{"compound": "(100)-oriented Zn3Hg4BeS8 surface", "space_group": "P-4", "method": "ML-r2SCAN+rVV10", "surface energy per unit area [J/m2]": 0.54}
{"compound": "C8H8ClN3O2S", "space_group": "P-1", "method": "ML-r2SCAN+rVV10", "electron effective mass m* [m0]": 7.0}
{"compound": "P-3m1 Er2O2Se(01-11) on a Pm-3m BaSnO3(110) substrate", "method": "ML-r2SCAN+rVV10 with HSE06 band edges", "remark": "4f levels left out", "valence band offset Ev(Er2O2Se) − Ev(BaSnO3) [eV]": 2.60}
{"compound": "TiNiTlTe3", "space_group": "P-1", "method": "ML-r2SCAN", "enthalpy of formation [eV per atom]": -0.53}
{"compound": "amorphous silicon yttrium oxynitride (Si0.76Y0.24O1.144N0.49)", "method": "ML-r2SCAN+rVV10", "remark": "a learned potential made the glass", "per-atom formation energy [eV per atom]": -2.56}
{"compound": "Mo2RuAs3", "space_group": "Pnma", "method": "ML-r2SCAN", "elastic shear modulus [GPa]": 91}
{"compound": "CuAu(101) on KBr(001) (rock salt structure)", "method": "ML-r2SCAN+rVV10 with HSE06 band edges", "electron injection barrier [eV]": 2.63}
{"compound": "CdSnAsP", "space_group": "Cc", "method": "ML-r2SCAN+rVV10", "electron effective mass m* [m0]": 0.053}
{"compound": "PtZnAl2", "space_group": "R-3m", "system": "(10-11) surface", "method": "ML-r2SCAN", "electron work function [eV]": 4.27}
{"compound": "FrSiON", "space_group": "Pmmn", "method": "ML-r2SCAN", "static εr": 10.2}
{"compound": "a-Al0.5Zn0.45Si0.05Ox", "method": "ML-r2SCAN+rVV10", "remark": "a learned potential made the glass", "mass per unit volume [g/cm³]": 3.99}
{"compound": "iridium", "space_group": "P63/mmc", "system": "dilute Pd solute", "method": "ML-r2SCAN", "solution energy referenced to the solute's elemental chemical potential [eV]": 0.56}
{"compound": "NbGd3Sr3Si2O14", "space_group": "P321", "system": "Ti_{Gd}", "method": "ML-r2SCAN with HSE06 band edges", "remark": "further charges may be stable", "(0/−) level relative to the valence band maximum [eV]": 4.82}
{"compound": "AlSeCl7", "space_group": "Pc", "method": "ML-r2SCAN+rVV10", "enthalpy of formation [eV per atom]": -1.08}
{"compound": "MnTlAsBr6", "space_group": "P3", "method": "ML-r2SCAN+rVV10", "electron effective mass m* [m0]": 1.46}
{"compound": "Sr2Zn(BO3)2", "space_group": "C2/m", "method": "ML-r2SCAN", "electron effective mass m* [m0]": 0.50}
{"compound": "a-Se0.53S0.21Sb0.17Ge0.09", "method": "ML-r2SCAN+D3", "remark": "a learned potential made the glass", "predicted bandgap without tail states [eV]": 1.48}
{"compound": "NiSb/Si(110) contact, with Au segregated at the interface", "method": "ML-r2SCAN with HSE06 band edges", "remark": "this method failed a lab check", "electron injection barrier [eV]": 0.62}
{"compound": "Pd3Se4", "space_group": "Fd-3m", "system": "(100) surface", "method": "ML-r2SCAN+rVV10", "surface energy per unit area [J/m2]": 0.69}
{"compound": "GaCdNaS3", "space_group": "P21/m", "system": "migration of the sodium interstitial, ion charge: 1, path: the easiest", "method": "ML-HSE06 on a learned potential's paths", "Em [eV]": 0.25}
{"compound": "amorphous silicon strontium oxynitride (Si0.6Sr0.4O1.164N0.291)", "method": "ML-r2SCAN", "remark": "a learned potential made the glass", "predicted gap with tail states [eV]": 3.41}
{"compound": "NbRh/c-BN(001) contact", "method": "ML-r2SCAN", "areal energy density of the interface [J/m2]": 3.64}
{"compound": "(311)-oriented spinel zinc aluminum selenide surface", "system": "from the bulk band edges", "method": "ML-r2SCAN", "ionization energy [eV]": 6.58}
{"compound": "Zn2MnCa6", "space_group": "P1", "method": "ML-r2SCAN+rVV10", "incompressibility [GPa]": 24.6}
{"compound": "Cd4Be2Mg4Se5O5", "space_group": "P-1", "system": "temp. 300 K", "method": "ML-r2SCAN", "phonon thermal conductivity of the isotopically pure crystal [W/m-K]": 2.73}
{"compound": "ML SnO/Au(111)", "method": "ML-r2SCAN+rVV10 with HSE06 band edges", "remark": "this method failed a lab check", "electron injection barrier [eV]": 1.49}
{"compound": "ML SnSe/Zn(0001)", "method": "ML-r2SCAN+rVV10 with HSE06 band edges", "remark": "this method failed a lab check", "electron injection barrier [eV]": 0.70}
{"compound": "Li3B2C6", "space_group": "P-1", "method": "ML-r2SCAN", "ρ(300 K) [micro-ohm cm]": 10.0}
{"compound": "NiCuO2", "space_group": "R3m", "method": "ML-r2SCAN+U", "mean linear CTE at room temperature [ppm/°C]": 7.9}
{"compound": "(201)-oriented Pt3Pd4Mn2 surface", "space_group": "C2/m", "method": "an ML model of the study of adsorption in HSE06+D4 (starting from r2SCAN's structures)", "HSE06-D4 adsorption energy of CO [eV]": -2.12}
{"compound": "TaHf2Ca3Cl6", "space_group": "C2/m", "method": "ML-r2SCAN", "ħω_p [eV]": 1.52}
{"compound": "Au(001) on top of ThO2(110)", "method": "ML-r2SCAN+rVV10", "remark": "this method failed a lab check", "ideal work of separation (W_sep) [J/m2]": 0.91}